Compound	Method	Remark	Unrelaxed work of separation [J/m²]
a-HfSiO4 with an Al3Cu overlayer	ML-DFT (r2SCAN)	a learned potential made the glass	1.14
a-HfO2 with a Mo3Sr overlayer	ML-DFT (r2SCAN)	a learned potential made the glass	2.46
RuIr on amorphous SiO2	ML-DFT (r2SCAN)	a learned potential made the glass	0.76
a-HfO2 with an OsPd overlayer	ML-DFT (r2SCAN)	a learned potential made the glass	1.31
a-SiO2 with an Au3Hf overlayer	ML-DFT (r2SCAN)	a learned potential made the glass	0.51
crystalline Ti3Ir on amorphous Al2O3 with 4.5 O/nm² between them	ML-DFT (r2SCAN)	a learned potential made the glass	3.25
GaPt on amorphous Al2O3 with 2 O/nm² between them	ML-DFT (r2SCAN)	a learned potential made the glass	2.00
a-HfO2 with a largely disordered AlCd overlayer	ML-DFT (r2SCAN)	a learned potential made the glass	1.81